compound  space group  system  method  remark  result
Sm$_{2}$Li$_{2}$Ge$_{3}$  Cmcm  -  ML-DFT-r2SCAN  -  ρ(300 K) 63 uOhm cm
Pt(100)–single-layer GaS interface  -  -  ML-r2SCAN+rVV10  -  work of separation without relaxation 1.28 J m-2
PdZn/ZnSe(001) contact  -  -  ML-DFT-r2SCAN  -  interface energy 1.15 J m-2
NbV$_{2}$Zn$_{5}$Ge$_{6}$Ru  C222  -  ML-DFT-r2SCAN  -  plasma frequency 2.29 eV
AlGa$_{2}$RuBa  P4/mmm  -  ML-DFT-r2SCAN  -  estimated E$_{gap}$ 0.00 eV
Sn$_{7}$Au$_{3}$Ca  P$\bar{6}$m2  -  ML-DFT-r2SCAN  without LO-TO splitting  highest Γ-point phonon frequency 168 cm-1
Co$_{7}$Mo  P$\bar{6}$m2  Va$_\text{Co}$ (q = 0) center, Co-rich regime  ML-DFT-r2SCAN  -  defect formation energy 1.53 eV
Ti$_{2}$LuNdO$_{7}$  Ima2  -  ML-DFT-r2SCAN  -  isotopically pure average lattice thermal conductivity at 300 K (r2SCAN, BTE) 2.17 W/m-K